Surrogate-model predictions

Crystal, Functional, Remark, Work of separation [J/m²]
Fm-3m LiCl (100)/Pm-3m BaZrO3 (110) stack, surrogate r²SCAN+rVV10, -, 0.95
F-43m CdS (110)/Pmc21 InGaN2 (100) [wurtzite (11-20)] stack, surrogate r²SCAN+rVV10, -, 1.06
P6/mmm YSi2 (10-11)/Fm-3m ErAs (100) stack, surrogate r²SCAN+rVV10, -, 1.08
Pm-3m ScAl3 (111)/Cmcm DyCl3 (021) stack, surrogate r²SCAN+rVV10, this method failed a lab check: work of separation, 0.58
Pm-3m YZn (111)/P63/mmc ZrNi3 (0001) stack, surrogate r²SCAN+rVV10, -, 3.64
P63/mmc Ti2GaC (0001)/P-3m1 SrMg2N2 (0001) stack, surrogate r²SCAN+rVV10, this method failed a lab check: work of separation, 1.42
Fd-3m ZrMo2 (111)/Cmc21 Al4CO4 (110) stack, surrogate r²SCAN+rVV10, this method failed a lab check: work of separation, 2.21
Pnma Co2Si (001)/P21/c HfO2 (10-1) stack, surrogate r²SCAN+rVV10, this method failed a lab check: work of separation, 1.44
I4/mcm Pt3Ge(101) on Fd-3m YPt2(111), surrogate r²SCAN+rVV10, -, 4.17
I4/mmm VNi3(112) on Pm-3m PrB6(111), surrogate r²SCAN+rVV10, -, 3.22
Sr (111)/rock salt-structured BaO (110) interface, surrogate r²SCAN+rVV10, this method failed a lab check: a work of adhesion's change between two substrates, 0.88
P-3m1 Tm2O2S (0001)/P-3m1 MgBe2N2 (0001) stack, surrogate r²SCAN+rVV10, -, 1.12
Fd-3m LiGa (100)/P4/nmm ThOTe (001) stack, surrogate r²SCAN+rVV10, this method failed a lab check: work of separation, 0.42
Pnma Sn2S3(001) on P63/mmc BN(0001), surrogate r²SCAN+rVV10, -, 0.24
Cmc21 MoP2 (010)/R-3m Ti8C5 (01-15) stack, surrogate r²SCAN+rVV10, -, 2.83
Fm-3m Ni(110) on C2/c Y2GeO5(110), surrogate r²SCAN+rVV10, this method failed a lab check: work of separation, 1.94
P-3m1 La2O3 (0001)/Fm-3m PbTe (100) stack, surrogate r²SCAN+rVV10, -, 0.51
Cmcm YGe3(010) on Fd-3m ScNi2(100), surrogate r²SCAN+rVV10, -, 3.12
RuAl(110) on B-ended Mo2B(001) (CuAl2 structure), surrogate r²SCAN+rVV10, "this method has passed no lab check, and failed one on pairs that react", 4.48
Pm-3n Nb3Te (111)/P-3m1 Ge2Sb2Te5 (0001) stack, surrogate r²SCAN+rVV10, this method failed a lab check: work of separation, 2.49
Pnma BaI2 (100)/Cmc21 Bi2SiO5 (100) stack, surrogate r²SCAN+rVV10, -, 0.79
Cmcm HfGe2 (021)/Pm-3m YPd3 (110) stack, surrogate r²SCAN+rVV10, -, 3.26
Ga (010)/rock salt-structured VN (001) interface, surrogate r²SCAN+rVV10, "this method has passed no lab check, and failed one on pairs that react", 1.34
Re (0001)/SiC (110) (zinc blende type) interface, surrogate r²SCAN+rVV10, this method failed its lab check, 4